# Learned estimates of DFT results for known or invented materials

ML-r2SCAN+rVV10 predicts that Al-Si-Ca-O-N glass (cation ratio Al:Si:Ca = 49:30:21, N/(N+O) = 0.05) (remark: a learned potential made the glass) has a mass density (ρ) of 2.82 g/cm^3.